Estimated by a model fitted to DFT

Compound & Method & Remark & Work of separation W_sep [J m-2] \\
\hline
P4/mmm FeNi(001) on F-43m BN(110) & ML-estimated r2SCAN+rVV10 & this method failed a lab check: work of separation & 3.32 \\
R-3m NaScO2(10-14) on P41212 SiO2(001) & ML-estimated r2SCAN+rVV10 & - & 1.61 \\
TiSi₂(010) (Fddd) on an orthorhombic SrCaSi(001) substrate & ML-estimated r2SCAN+rVV10 & this method failed a lab check: work of separation & 1.89 \\
layered perovskite Ca₃Ti₂O₇(100) on an orthorhombic BaI₂(100) substrate & ML-estimated r2SCAN+rVV10 & - & 0.34 \\
Cmcm ZrGe2(021) on Fm-3m KF(100) & ML-estimated r2SCAN+rVV10 & this method failed a lab check: work of separation & 0.3 \\
tetragonal NbP(103) on a cubic Sr₃SnO(100) substrate & ML-estimated r2SCAN+rVV10 & - & 1.7 \\
trigonal BaMg₂As₂(0001) on a cubic BeS(111)B substrate & ML-estimated r2SCAN+rVV10 & - & 0.87 \\
Bi(0001)/C-terminated Ti₃AlC(001) (antiperovskite structure) & ML-estimated r2SCAN+rVV10 & this method has passed no lab check, and failed one on pairs that react & 1.59 \\
hexagonal SrP(101̄0) on a cubic BaSnO₃(100) substrate & ML-estimated r2SCAN+rVV10 & - & 2.1 \\
AlB2-type ThNi₂(0001) on a rhombohedral RbTmO₂(101̄4) substrate & ML-estimated r2SCAN+rVV10 & this method failed a lab check: work of separation & 1.47 \\
cubic TiIr₃(100) on a hcp Er(101̄0) substrate & ML-estimated r2SCAN+rVV10 & - & 4.83 \\
cubic HfW₂(100) on a hexagonal NbN(101̄0) substrate & ML-estimated r2SCAN+rVV10 & - & 3.5 \\
fcc Cu(110) on a tetragonal Cr₅B₃(101) substrate & ML-estimated r2SCAN+rVV10 & - & 4.11 \\
orthorhombic Ir₂Si(100) on a cubic GaAs(100) substrate & ML-estimated r2SCAN+rVV10 & this method failed a lab check: work of separation & 2.9 \\
tetragonal YB₄(001) on a cubic Ta₃Al₂C(100) substrate & ML-estimated r2SCAN+rVV10 & - & 4.34 \\
cubic V₃Sn(100) on a rhombohedral Al₂O₃(011̄2) substrate & ML-estimated r2SCAN+rVV10 & this method failed a lab check: work of separation & 2.17 \\
trigonal NiTe₂(0001) on a cubic V₃Si(100) substrate & ML-estimated r2SCAN+rVV10 & - & 2.53 \\
Pmmn TaNi3(010) on P4/nmm TaMoN(001) & ML-estimated r2SCAN+rVV10 & - & 3.64 \\
Os(0001)/LiAlO₂(100) (γ-LiAlO2 structure) & ML-estimated r2SCAN+rVV10 & this method failed a lab check: a work of adhesion's change between two substrates & 0.69 \\
Rh(001)/SiC(110) (zinc blende structure) & ML-estimated r2SCAN+rVV10 & this method failed its lab check & 4.21 \\
P-62m TaN(10-10) on I41/amd TiO2(101) & ML-estimated r2SCAN+rVV10 & this method failed a lab check: work of separation & 2.78 \\
inverse perovskite Ti₃AlN(100) on a cubic Ge(110) substrate & ML-estimated r2SCAN+rVV10 & this method failed a lab check: work of separation & 2.47 \\
I4/m Nb4N5(100) on P63/mmc Os(10-10) & ML-estimated r2SCAN+rVV10 & - & 3.43 \\
P6422 TaSi2(10-10) on Pmmn CuTe(001) & ML-estimated r2SCAN+rVV10 & - & 1.2 \\
Cu3Au(111) on Ta2B(101) (CuAl2 structure) & ML-estimated r2SCAN+rVV10 & this method has passed no lab check, and failed one on pairs that react & 3.98 \\
cubic V₃Sn(100) on a cubic ThN(100) substrate & ML-estimated r2SCAN+rVV10 & - & 2.8 \\
P63/mmc Mo2GaC(10-10) on Im-3m Cs(110) & ML-estimated r2SCAN+rVV10 & - & 0.83 \\
NaCl-type TbAs(100) on a tetragonal CrO₂(100) substrate & ML-estimated r2SCAN+rVV10 & - & 1.92 \\
I4/mmm In(110) on R-3m BaSiF6(11-20) & ML-estimated r2SCAN+rVV10 & this method failed a lab check: work of separation & 0.25 \\
cubic BaMoO₃(100) on an anti-K2NiF4-type Ca₄P₂O(001) substrate & ML-estimated r2SCAN+rVV10 & this method failed a lab check: work of separation & 1.81 \\
F-43m CdTe(100) on Pn-3m SiC2N4(110) & ML-estimated r2SCAN+rVV10 & - & 0.27 \\
cubic LuMg(100) on a monoclinic YTaO₄(001) substrate & ML-estimated r2SCAN+rVV10 & this method failed a lab check: work of separation & 2.69 \\